Crystal, Space group, Method, Incompressibility [GPa]
SrSe3, P-1, ML-r2SCAN, 28
La2IrRu2, Immm, ML-r2SCAN, 121